ML-r²SCAN gives the (11-28) surface of BeGaB3O7 (P6_3mc) a γ_surf of 1.4 J/m^2.
ML-r2SCAN+rVV10 gives the (0001) surface of lead bromide Pb2Br (P-3m1) a γ_surf of 0.1 J/m^2.